# Neural-network predictions for materials that may not exist (not simulated directly)

When LiMg8 in I4/mmm is calculated with ML-r2SCAN, the bulk modulus B is 35.6 GPa.
When monoclinic Rb<sub>3</sub>SrCe<sub>2</sub>O<sub>6</sub> in C2/m is calculated with ML-r2SCAN+U, the bulk modulus B is 68 GPa.